# Values estimated by a neural network for real and hypothetical materials

Compound  Symmetry  Theory  Remark  Result
Li3V5O10  #1  ML-r2SCAN+U  -  modulus of rigidity 66 GPa
La4O2Se3  #12  ML-DFT-HSE06  -  estimated energy gap 0.00 eV
single-layer SnSe supported on Cd(0001)  -  ML-r2SCAN+rVV10 with HSE06 band edges  this method failed a lab check  electron barrier height 0.56 eV
Na2BaSn2S6  C2/m  ML-DFT-r2SCAN  -  me* 0.67 m_e